Surrogate-model predictions

| formula | symmetry | system | functional | result |
|---|---|---|---|---|
| beta-Ga2O3 | C2/m | 1NN complex of a single Mo atom replacing Ga with one C atom in place of a host Ga atom | ML-estimated HSE06 | neutral-state association energy 0.35 eV |
| HfO2 | Pca21 | Hf monovacancy with a single Y atom replacing Hf as its nearest neighbour | ML-HSE06 | defect-pair binding energy for Y_Hf(-1) + v_Hf(-4) → Y_Hf–v_Hf(-5) -0.44 eV |
| 4H-SiC | P63mc | first-neighbour pair formed by an interstitial O atom and the Mn interstitial | surrogate HSE06 | binding energy (positive if they attract) (Mn_i(+1) + O_i(0) → Mn_i–O_i(+1)) 1.69 eV |
| wurtzite GaN | - | substitutional Na on the Ga site next to Mn on the Ga sublattice | estimated HSE06 | binding energy (positive if they attract) (between neutral defects) 1.83 eV |
| alpha-Al2O3 | - | Si substituting for Al with substitutional Fe on the Al site as its nearest neighbour | surrogate HSE06 | binding energy (positive if they attract) (Fermi level at mid-gap) 0.43 eV |